Machine-learning estimates, not calculations

Q: What does estimated r²SCAN+rVV10 give for hexagonal NiSb (10-10) covered by cubic PtIn2 (111)?
A: The work of separation is 1.49 J/m².

Q: What does estimated r²SCAN+rVV10 give for Sn (100) in contact with MoN (10−11) (remark: this method has passed no lab check, and failed one on pairs that react)?
A: The work of separation is 1.95 J/m².